| Compound | Space group | Functional | Effective mass of electrons [m0] |
|---|---|---|---|
| Cr1 O4 Sr1 | I4_1/amd, No. 141 | ML-r2SCAN meta-GGA | 1.66 |
| Ba2 Ca3 O8 V1 | P1, No. 1 | ML-r2SCAN meta-GGA | 12.3 |
| Be1 N2 Sr1 Zn1 | Fmmm, No. 69 | ML-r2SCAN meta-GGA | 0.37 |
| As1 Li1 Se1 Sr2 | P-1, No. 2 | ML-r2SCAN+rVV10 | 0.46 |